Estimates for ideal, clean interfaces

## Ni(001) on YVO4(110) (zircon structure)
estimated r²SCAN+rVV10 results
remark: this method failed a lab check: a work of adhesion's change between two substrates
W_sep: 1.42 J m⁻²

## tetragonal BaWO4(101)/tetragonal RbAgO(110)
estimated r²SCAN+rVV10 results
W_sep: 0.76 J m⁻²

## C2/m CuAl(11-2) on Fddd InOF(101)
estimated r²SCAN+rVV10 results
remark: this method failed a lab check: work of separation
W_sep: 1.7 J m⁻²

## P4/nmm TaMoN(001) on R-3m Y2C(0001)
estimated r²SCAN+rVV10 results
W_sep: 2.36 J m⁻²